# Properties predicted by machine learning for materials that may not exist (not first-principles results)

With ML-r2SCAN, we obtain for RhTcHf2 (P4/mmm) a G of 93 GPa.
With ML-r2SCAN, we obtain for Ni4PdFeB (P4/mmm) a G of 78 GPa.
Calculations on ZnCd3Ca4Ge8O24 (P2_1) with ML-r2SCAN yield a G of 40.9 GPa.
With ML-PBEsol, we obtain for Bi5Sn3MgLa9 (Pmma) a G of 27.3 GPa.